Machine-learning estimates (not first-principles results):

We ran ML-r²SCAN with HSE06's shift on amorphous Si–Al–Ca–O–N (29.6 at.% Si, 6.4 at.% Al, 4 at.% Ca, 34.8 at.% O and 25.2 at.% N) (remark: a learned potential made the glass; this method failed a lab check) and found that its estimated optical band gap (Tauc) is 5.30 eV.

When amorphous Si58Se42 is calculated with ML-r²SCAN with HSE06's shift (remark: a learned potential made the glass; this method failed a lab check), the estimated optical band gap (Tauc) is 1.79 eV.

When amorphous Si–Mg–O–N (31.5 at.% Si, 9.4 at.% Mg, 32.5 at.% O and 26.6 at.% N) is calculated with ML-r²SCAN with HSE06's shift (remark: a learned potential made the glass; this method failed a lab check), the estimated optical band gap (Tauc) is 5.19 eV.

When amorphous TiSbSe (atomic ratio Ti:Sb:Se = 21:32:47) is calculated with ML-r²SCAN with HSE06's shift (remark: a learned potential made the glass; this method failed a lab check), the estimated optical band gap (Tauc) is 1.21 eV.

We ran ML-r²SCAN with HSE06's shift on amorphous Si–Sr–O (30.1 at.% Si, 4.9 at.% Sr and 65 at.% O) (remark: a learned potential made the glass; this method failed a lab check) and found that its estimated optical band gap (Tauc) is 6.80 eV.

We ran ML-r²SCAN with HSE06's shift on amorphous Ta60La30Pb10 oxide (remark: a learned potential made the glass; this method failed a lab check) and found that its estimated optical band gap (Tauc) is 4.58 eV.

When amorphous Zr68Ti32 oxide is calculated with ML-r²SCAN with HSE06's shift (remark: a learned potential made the glass; this method failed a lab check), the estimated optical band gap (Tauc) is 4.34 eV.

We ran ML-r²SCAN with HSE06's shift on amorphous Nb60Te40 oxide (remark: a learned potential made the glass; this method failed a lab check) and found that its estimated optical band gap (Tauc) is 3.74 eV.

We ran ML-r²SCAN with HSE06's shift on amorphous La48Pb19Hf17Si16 oxide (remark: a learned potential made the glass; this method failed a lab check) and found that its estimated optical band gap (Tauc) is 3.73 eV.

When amorphous Ga–P–Zn–O (23.7 at.% Ga, 10.2 at.% P, 2.6 at.% Zn and 63.6 at.% O) is calculated with ML-r²SCAN with HSE06's shift (remark: a learned potential made the glass; this method failed a lab check), the estimated optical band gap (Tauc) is 4.40 eV.

When amorphous In37Si31Ga32 is calculated with ML-r²SCAN with HSE06's shift (remark: a learned potential made the glass; this method failed a lab check), the estimated optical band gap (Tauc) is 0.76 eV.

When amorphous GeSbTeSe (atomic ratio Ge:Sb:Te:Se = 32:6:10:52) is calculated with ML-r²SCAN with HSE06's shift (remark: a learned potential made the glass; this method failed a lab check), the estimated optical band gap (Tauc) is 1.18 eV.